Output of a DFT surrogate for real and hypothetical materials:

We ran ML-r2SCAN+rVV10 on hexagonal YB2(11-20) deposited on tetragonal Zr2Ni(110) (remark: this method failed a lab check) and found that its work of separation per unit area is 3.7 J m⁻². We ran ML-r2SCAN+rVV10 on monoclinic Pb2O3(100) deposited on rhombohedral Sb2Te3(0001) (remark: this method failed a lab check) and found that its work of separation per unit area is 0.3 J m⁻². We ran ML-r2SCAN+rVV10 on cubic ScF3(110) deposited on tetragonal WSi2(101) (remark: this method failed a lab check) and found that its work of separation per unit area is 0.9 J m⁻². We ran ML-r2SCAN+rVV10 on P63/mmc WB2(0001) on P21/c LaTaO4(100) (remark: this method failed a lab check) and found that its work of separation per unit area is 1.7 J m⁻².